Neural-network predictions for materials that may not exist.

1. trigonal ZnGeSb₂Se₅ (No. 164): ML-r2SCAN+rVV10 shifted to the HSE06 gap refractive index at 589 nm (along c) 5.65
2. orthorhombic MoMg₂BaN₄ (No. 31): ML-r²SCAN electron polaron binding 154 meV
3. monoclinic Ni₃CoZr₂Ca₂As₄ (No. 6): ML-r2SCAN+rVV10 magnetic moment 0.001 μB/atom
4. trigonal Zn₂CaK₃F₉ (No. 164): ML-r2SCAN shifted to the HSE06 gap refractive index at 589 nm (along c) 1.45